Predictions of a model fitted to DFT for materials that may not exist:

With ML-r²SCAN, we obtain for B6Se2S4O3 (P-1) a phonon contribution to the Helmholtz free energy (T = 1000 K) of -164 meV/atom.